Learned estimates of DFT results (not simulated directly):

Crystal, Symmetry, Case, Functional, Remark, Result
crystalline TaCr gate electrode on a-Al2O3, -, -, ML-r2SCAN, a learned potential made the glass, unrelaxed work of separation 3.23 J/m²
AgCd2AlO4, I-42m, Si on Al's site, ML-HSE06, further charges may be stable, transition level above valence band (+1/0) 1.39 eV